Machine-learning estimates, not calculations

formula	theory	work of separation [J/m²]
trigonal Ti6O(0001)/orthorhombic palladium monosilicide (101)	surrogate r2SCAN+rVV10	3.96
tetragonal BaNb7O9(001)/cubic VTc(100)	surrogate r2SCAN+rVV10	4.08
Fm-3m Au(100) on Im-3m Ra(110)	surrogate r2SCAN+rVV10	2.09
tetragonal AlInAs2(001) [zincblende (100)]/cubic iridium triphosphide (100)	surrogate r2SCAN+rVV10	1.18
tantalum nitride (10-10) (P-62m)/hexagonal aluminum diboride (0001)	surrogate r2SCAN+rVV10	4.39
cubic sodium bromide (100)/tetragonal barium molybdate (001)	surrogate r2SCAN+rVV10	0.33
tetragonal ditantalum boride (101)/cubic Cu3Au(100)	surrogate r2SCAN+rVV10	4.05
tantalum nitride (11-20) (P-62m)/trigonal silver subfluoride (01-11)	surrogate r2SCAN+rVV10	1.23